# Estimates from a network trained on simulations for possibly hypothetical materials (not simulated directly)

With ML-r2SCAN meta-GGA, we obtain for ReCd$_{3}$Li$_{2}$GeO$_{8}$ [C2/m] a m$_{e}$* of 0.44 m0.
Calculations on In$_{7}$Au$_{4}$Ba$_{3}$ [C2/m] with ML-r2SCAN meta-GGA yield a bare plasma frequency ω$_{pl}$ of 3.33 eV.
Calculations on the Au$_{3}$In/ZnS(110) interface with ML-r2SCAN with HSE06 band edges (remark: this method failed a lab check) yield an n-type SBH of 1.68 eV.
With ML-r2SCAN meta-GGA, we obtain for AgCuIn2S4 [P-1] a m$_{e}$* of 0.127 m0.
Calculations on Rh$_{4}$Co$_{8}$CrV$_{2}$Ta [P4/mmm] with ML-r2SCAN meta-GGA yield a bare plasma frequency ω$_{pl}$ of 3.48 eV.
With ML-r2SCAN meta-GGA, we obtain for Ag$_{3}$CdLi$_{3}$Se$_{2}$Cl$_{12}$ [Cmc2$_{1}$] a m$_{e}$* of 3.4 m0.
With ML-HSE06 hybrid DFT, we obtain for NiNb$_{2}$Se$_{2}$Te$_{4}$ [C2/m] an estimated bandgap of 0.00 eV.
Calculations on a neutral $\mathrm{V_{Sc}}$ center in Bi$_{2}$ScNaK$_{2}$ [Ibam] (Sc-rich) with ML-r2SCAN+rVV10 yield a formation energy of 3.13 eV.
Calculations on the β-AlGaO$_{3}$/β-Al$_{1.5}$Ga$_{0.5}$O$_{3}$ interface, pseudomorphic on β-Al$_{1.5}$In$_{0.5}$O$_{3}$(001) with an ML model of a dielectric-dependent hybrid with spin–orbit coupling (remark: this method failed a lab check) yield a valence band discontinuity ΔE$_{v}$ (positive if higher in β-AlGaO$_{3}$) of 0.18 eV.
With ML-r2SCAN+rVV10, we obtain for the Ti-terminated Ti$_{2}$AlN(0001)/Ga(010) interface (remark: this method failed a lab check) a work of separation W$_{sep}$ of 3.78 J/m².
Calculations on HfNiTeO$_{6}$ [P$\bar{3}$1c] with ML-r2SCAN+U and HSE06 yield a static dielectric constant κ of 13.3.
With ML-r2SCAN meta-GGA, we obtain for the Zr$_{3}$Si$_{2}$/H-terminated diamond(111) interface an interface energy E$_{int}$ of 0.94 J/m².
With ML-r2SCAN with HSE06's shift, we obtain for non-crystalline Mg$_{0.94}$Ta$_{0.06}$O$_{0.436}$N$_{0.436}$ (remark: a learned potential made the glass; this method failed a lab check) an estimated optical gap E$_{opt}$ from Tauc extrapolation of 2.80 eV.
With ML-r2SCAN meta-GGA, we obtain for the (111) surface of CuFeSe2 [I-42d] a surface energy per unit area of 0.53 J/m².
With ML-DFT (PBEsol), we obtain for La$_{2}$Ca$_{3}$Ge$_{5}$ [Cmcm] an incompressibility of 59 GPa.
Calculations on TlPbCuSiO4 [P-1] (at 300 K) with ML-r2SCAN+U yield a phonon thermal conductivity of the isotopically pure crystal of 0.65 W m⁻¹ K⁻¹.